According to ML-r2SCAN with HSE06 band edges, Si on Ga's site in GaAlO3 (space group Pna21) (remark: further charges may be stable) has a (-/0) defect level above the top of the valence band of 5.29 eV.

According to ML-r2SCAN with HSE06's shift, amorphous Al37Hf35Si28 oxynitride with 24% N (remark: a learned potential made the glass; this method failed a lab check) has a predicted Tauc gap energy E_T of 4.49 eV.

At the ML-HSE06 level, a Ga atom occupying a Ge lattice site in Zn2GeSiN4 (space group I-4, No. 82) (remark: further charges may be stable) shows a (-/0) defect level above the top of the valence band of 0.46 eV.

According to ML-HSE06, WTiMgO6 (space group R3, No. 146) has a predicted electronic band gap of 4.49 eV.

At the ML-HSE06 level, Rb3K2TlCl6 (space group C2/m) shows a predicted electronic band gap of 5.14 eV.

According to ML-HSE06, Hg2PbI6 (space group R-3, No. 148) has a predicted electronic band gap of 2.58 eV.

At the ML-r2SCAN level, the (110) surface of CaBiMn2O6 (space group Pmn21) shows a r²SCAN adsorption energy of OOH of 3.34 eV.

At the ML-r2SCAN level, the (001) surface of V2W2O11 (space group Amm2) shows an ionization potential of 8.15 eV.